# Predictions of a model fitted to DFT for known or invented materials

Mg2CoC in P63/mmc | ML-r2SCAN | stiffness coefficient c12 68 GPa
a-Ta2O5-Al2O3-ZrO2-HfO2 (31.3 mol% Ta2O5, 17.9 mol% Al2O3 and 17.9 mol% HfO2, balance ZrO2) | ML-r2SCAN+rVV10 (remark: a learned potential made the glass) | average cation coordination number 5.72
cubic PrCd(100) on a rhombohedral TlBiS2(10-14) substrate | ML-r2SCAN+rVV10 with HSE06 band edges (remark: this method failed a lab check; 4f levels left out) | hole Schottky barrier 0.71 eV
C5H4ClNO in Fdd2 | ML-r2SCAN+rVV10 | crystal density 1.67 g/cm³
SrB5 in Pnma | ML-r2SCAN | R at λ = 550 nm 26.5 %
La5Cu2Al5 in C2/m | ML-r2SCAN | luminous transmittance T_lum for a 10 nm thin film 23.0 %
CaMg2Ag3 in P4/mmm | ML-r2SCAN | R at λ = 650 nm 80.7 %
Ca2Sb2Si in C2/m | ML-r2SCAN | stiffness coefficient c12 27 GPa
Ba3Ca3Ge3Sb4Rh3 in R-3m | ML-r2SCAN+rVV10 | longitudinal wave speed cL 3.99 km/s
Ca5CuGa2 in I4/mcm | ML-r2SCAN | stiffness coefficient c66 19.6 GPa
Ba3Al2P4 in C2/c, Al on the P site, at the allowed chemical potentials that minimize its formation energy | ML-r2SCAN with HSE06 band edges (remark: further charges may be stable) | defect formation energy ΔHD,q (q = 0, EF = EV) 2.14 eV
TiGe7O16 in P2, at 300 K | ML-r2SCAN+U | median τph (heat carriers) 13.5 ps
Ti3MoN4 in Pm-3m | ML-r2SCAN | Re(ε) at 633 nm -15.5
MgLa2Pt2 in Immm | ML-r2SCAN | interband contribution to ε2 at 1.25 eV 25.2
Ca3La15Zr7As21Rh28Au4 in Ama2 | ML-r2SCAN | colour parameter L* 74.2
Sr2Rh4Ga3Ge in P-4m2 | ML-r2SCAN | A^U 0.192